Se48As36Sb16 glass
functional: ML-r²SCAN+rVV10
remark: a learned potential made the glass
Young's modulus: 17.8 GPa

W58Zr28Ta14 glass
functional: ML-DFT-r2SCAN
remark: a learned potential made the glass; the modulus is about 15% above a fully relaxed glass's
Young's modulus: 137 GPa

bilayer PdTe
functional: ML-r²SCAN+rVV10
remark: this method failed a lab check
work of separation: 0.761 J/m²

amorphous SiO2/HfO2 with an oxide layer of 75% Al and 25% Sn
functional: ML-DFT-r2SCAN
remark: a learned potential made the glass; this method failed a lab check; the HfO2 is largely crystalline
threshold shift: 0.088 V

rhombohedral BaCsPSe4 (R-3m)
functional: ML-r²SCAN+rVV10
hole mass: 1.04 m_e

cubic K2PdCl6(111)/hexagonal ScB2(0001)
functional: ML-r²SCAN+rVV10
remark: this method failed a lab check
work of separation: 3.00 J/m²

triclinic Ga2TaSr2LiSe2O12 (1-11) surface (P-1)
functional: ML-r²SCAN+U
surface energy: 0.74 J/m2

tetragonal YIn2 intermetallic (I4_1/amd), (105) slab
functional: an ML model of the study of adsorption in HSE06+D4 (starting from r²SCAN's structures)
adsorption energy of H by HSE06+D4: -0.52 eV

C13H8Br2INO (P-1)
functional: ML-r²SCAN+rVV10
estimated band gap: 2.70 eV

Pt(001)/MgSiN2(100)
functional: ML-r²SCAN+rVV10 with HSE06 band edges
electron barrier: 3.65 eV

Rh(111)/NbSi2(11−21)
functional: ML-r²SCAN+rVV10
remark: this method failed a lab check
work of separation: 4.97 J/m²

NaLiSn2N2 (Pmc21), (010) surface
functional: ML-r²SCAN+rVV10
surface energy: 0.85 J/m2

tetragonal Sn2PbSiO8 (I-42m)
functional: ML-DFT-r2SCAN
estimated band gap: 0.75 eV

orthorhombic zinc titanium tin oxide (Zn2Ti2SnO7) (Cmcm), (101) slab
functional: ML-DFT-r2SCAN
ionization potential: 5.90 eV

orthorhombic BaAu2P4(011)/rhombohedral ZrCl2(0001) heterojunction
functional: ML-r²SCAN+rVV10 with HSE06 band edges
valence offset (film less substrate): -0.20 eV

CuNiV4O12 (P-1), (101) surface
functional: ML-DFT-r2SCAN
surface energy: 0.60 J/m2

rhombohedral yttrium scandium gallium nitride (Y2ScGaN4) (R-3), (0001) slab, from the bulk band edges
functional: ML-DFT-HSE06
ionization potential: 4.27 eV

tetragonal W4Hf14B4C17 (P4/mmm)
functional: ML-DFT-r2SCAN
bulk modulus: 275 GPa

zircon-type TaBO4(110)/orthorhombic La4O4Se3(010)
functional: ML-r²SCAN+rVV10
remark: this method failed a lab check
work of separation: 1.06 J/m²

monoclinic Ca2NaRbP2O8 (P2_1/c), T/K = 300
functional: ML-DFT-r2SCAN
isotopically pure lattice thermal conductivity: 1.38 W/(m K)

Si (Fd-3m), Sm on Si's site, in the growth that favours it most
functional: ML-r²SCAN with HSE06 band edges
remark: further charges may be stable
formation energy with Fermi level in mid gap: 4.03 eV

S66Ge22As12 glass
functional: ML-r²SCAN+D3
remark: a learned potential made the glass
estimated gap without tail states: 2.39 eV

orthorhombic ErSeI (001) surface (Pmmn)
functional: ML-r²SCAN+rVV10
remark: 4f levels left out
ionization potential: 6.46 eV

Nb2O5-SiO2 glass (40 mol% SiO2, balance Nb2O5)
functional: ML-r²SCAN with HSE06's shift
remark: a learned potential made the glass; this method failed a lab check
estimated Tauc gap: 4.31 eV

cubic Zn3Al intermetallic (Pm-3m), (110) slab
functional: ML-DFT-r2SCAN
work function: 4.28 eV

Rh (Fm-3m), dilute Pt solute
functional: ML-DFT-r2SCAN
heat of solution from its element: -0.08 eV

tetragonal AgB3As2Te2 (P-4m2), diffusion of interstitial Ag, ion charge: 1, path: the easiest
functional: ML-HSE06 on a learned potential's paths
migration barrier: 0.11 eV

Ba(110)/CeO2(111)
functional: ML-r²SCAN+rVV10 with HSE06 band edges
electron barrier: 0.65 eV

In0.4375Al0.5625As/In0.9375Ga0.0625P heterostructure on a (001) Hg0.5625Mg0.4375S substrate
functional: ML-HSE06 + SOC
remark: this method failed a lab check
electron barrier from the first layer into the second: -0.35 eV

AlGa6OsO6 (P-1)
functional: ML-DFT-r2SCAN
mean linear thermal expansion at 300 K: 5.9 ppm/K

monoclinic Ca(IO3)2·H2O (P2_1/c)
functional: ML-DFT-r2SCAN
remark: without LO-TO splitting
highest zone-center phonon: 3687 cm-1

monoclinic Ga2Ag2Se3S (C2), N substitutional on S (NS), under the most favorable growth conditions for the defect
functional: ML-r²SCAN with HSE06 band edges
remark: further charges may be stable
formation energy with Fermi level in mid gap: 2.35 eV